Machine-learning estimates, not calculations

bixbyite In2O3 (Ia-3), Ca on In's site next to Na on In's site by surrogate HSE06 (remark: shallow levels aren't counted) → trap level Et − Ev (1−/2−) 1.49 eV
periclase (magnesium monoxide), (F(O)–Sn(Mg)) defect complex by ML-predicted HSE06 (remark: shallow levels aren't counted) → trap level Et − Ev (0/1−) 6.1 eV